# Machine-learning estimates for known or invented materials

Within ML-DFT-r2SCAN, tetragonal BaCoIn5 [P4/mmm] is found to have an absorption of a small sphere in water (700 to 1350 nm) of 3.62 μm²/μm³.

Within ML-HSE06 + SOC, the interface of InxGa1−xAs (x = 0.4375) with Al0.4375Ga0.5625As0.5Sb0.5, coherently strained to (001)-oriented InAs is found to have a predicted second layer's gap of 0.93 eV.

hexagonal BiHf3Te3 [P63/m] was studied in ML-r2SCAN+rVV10, where its states at Fermi level with spin-orbit coupling equals 0.368 per eV per atom.

Within ML-r2SCAN shifted to the HSE06 gap, triclinic Sr2CuGe3MoO12 [P-1] is found to have an efficiency of an ideal solar cell 0.5 μm thick by direct absorption of 0.2 %.

hexagonal Hf10SiN2O [P63/mmc] was studied in ML-DFT-r2SCAN, where its interband ε2 (1.5 eV) equals 24.0.

Within ML-DFT-r2SCAN, rhombohedral Li3TlCl6 [R3] is found to have an electron mass (along c) of 1.17 m_e.

Within ML-DFT-r2SCAN, LaCu4As2 [P42/mnm] is found to have a density of 7.99 g/cm³.

C14H18Te10S2 [P41] was studied in ML-r2SCAN+rVV10, where its predicted least direct gap slope with log volume equals 0.81 eV.